Estimates for ideal, clean interfaces

| Formula | Functional | Work of separation [J/m²] |
|---|---|---|
| I-42d ZnSnAs2(110) on R-3m KNdS2(0001) | estimated r2SCAN+rVV10 | 0.28 |